# Values estimated by a neural network for possibly hypothetical materials (not calculations)

ML-r²SCAN+U and HSE06 gives trigonal IrMnMgO6 in P312, trigonal a longitudinal piezoelectric e constant maximised over direction of 0.18 C/m². ML-r²SCAN+rVV10 and r²SCAN predicts that BaSrZnP2 in Cmc21 has a longitudinal piezoelectric e constant maximised over direction of 1.26 C/m². ML-r²SCAN+rVV10 and r²SCAN predicts that LiTlHSbO3 in C2 has a longitudinal piezoelectric e constant maximised over direction of 0.23 C/m². ML-r²SCAN+rVV10 and r²SCAN predicts that triclinic GeTeS in P1, triclinic has a longitudinal piezoelectric e constant maximised over direction of 0.59 C/m². ML-r²SCAN+U and HSE06 gives SrMnWO6 in P312 a longitudinal piezoelectric e constant maximised over direction of 0.21 C/m². ML-r²SCAN+rVV10 and r²SCAN gives rhombohedral InBiS3 in R3m, rhombohedral a longitudinal piezoelectric e constant maximised over direction of 2.48 C/m². ML-r²SCAN+rVV10 and r²SCAN gives chalcopyrite-type SnZnSb2 a longitudinal piezoelectric e constant maximised over direction of 0.07 C/m². ML-r²SCAN predicts that tetragonal TiCu2Mn2S4 in I-42m, tetragonal has a longitudinal piezoelectric e constant maximised over direction of 0.16 C/m². ML-r²SCAN gives tetragonal Al4Ca9Ba3O16F4 in P422, tetragonal a longitudinal piezoelectric e constant maximised over direction of 0.02 C/m². ML-r²SCAN gives K2CdSiSe2S2 in P1 a longitudinal piezoelectric e constant maximised over direction of 0.29 C/m². ML-r²SCAN+rVV10 and r²SCAN gives tetragonal La2MgS4 in I-42d, tetragonal a longitudinal piezoelectric e constant maximised over direction of 0.53 C/m². ML-r²SCAN+rVV10 and r²SCAN gives monoclinic MoH10C10Si2O2Cl in C2, monoclinic a longitudinal piezoelectric e constant maximised over direction of 0.09 C/m². ML-r²SCAN+U and HSE06 gives rhombohedral PrFe3B4O12 in R32, rhombohedral a longitudinal piezoelectric e constant maximised over direction of 0.97 C/m². ML-r²SCAN+U and HSE06 gives rhombohedral BaFe2O7Sc2 in R32, rhombohedral a longitudinal piezoelectric e constant maximised over direction of 0.29 C/m². ML-r²SCAN+U and HSE06 predicts that tetragonal K2SrO8P2 in P4bm, tetragonal has a longitudinal piezoelectric e constant maximised over direction of 0.34 C/m². ML-r²SCAN+rVV10 and r²SCAN gives hexagonal SrCl2 in P-62m, hexagonal a longitudinal piezoelectric e constant maximised over direction of 0.47 C/m². ML-r²SCAN gives monoclinic Pr3Si2O7Br3 in P21, monoclinic a longitudinal piezoelectric e constant maximised over direction of 0.52 C/m². ML-r²SCAN predicts that hexagonal SrGeOs3O9 in P-6c2, hexagonal has a longitudinal piezoelectric e constant maximised over direction of 0.21 C/m². ML-r²SCAN gives rhombohedral SnSc2MgO6 in R3, rhombohedral a longitudinal piezoelectric e constant maximised over direction of 0.41 C/m². ML-r²SCAN+rVV10 and r²SCAN gives monoclinic MgSbBS4 in P21, monoclinic a longitudinal piezoelectric e constant maximised over direction of 0.26 C/m². ML-r²SCAN+U and HSE06 gives MgMo2O6 in Pmn21 a longitudinal piezoelectric e constant maximised over direction of 3.07 C/m². ML-r²SCAN and PBEsol+U predicts that rhombohedral CrLiTe2 in R3m, rhombohedral has a longitudinal piezoelectric e constant maximised over direction of 0.27 C/m². ML-r²SCAN+rVV10 and r²SCAN gives triclinic Al4MgAs4S in P1, triclinic a longitudinal piezoelectric e constant maximised over direction of 0.12 C/m². ML-r²SCAN gives monoclinic Pr3Ge2O7Cl3 in P21, monoclinic a longitudinal piezoelectric e constant maximised over direction of 0.59 C/m². ML-r²SCAN gives CaSrMgWO6 in F-43m a longitudinal piezoelectric e constant maximised over direction of 0.67 C/m². ML-r²SCAN predicts that GeTa2O6 in Cc has a longitudinal piezoelectric e constant maximised over direction of 1.22 C/m². ML-r²SCAN+rVV10 and r²SCAN gives MgCdZn2Se4 in I-42m a longitudinal piezoelectric e constant maximised over direction of 0.17 C/m². ML-r²SCAN predicts that hexagonal Cs2I2 in P-62m, hexagonal has a longitudinal piezoelectric e constant maximised over direction of 0.10 C/m². ML-r²SCAN gives SrGeSi3O9 in P-6c2 a longitudinal piezoelectric e constant maximised over direction of 0.06 C/m². ML-r²SCAN+rVV10 and r²SCAN predicts that triclinic Bi5Ga6B9S30 in P1, triclinic has a longitudinal piezoelectric e constant maximised over direction of 0.50 C/m². ML-r²SCAN predicts that orthorhombic La4O4S3 in Amm2, orthorhombic has a longitudinal piezoelectric e constant maximised over direction of 0.42 C/m². ML-r²SCAN gives trigonal Zn3Mg2Te4S in P3, trigonal a longitudinal piezoelectric e constant maximised over direction of 0.14 C/m².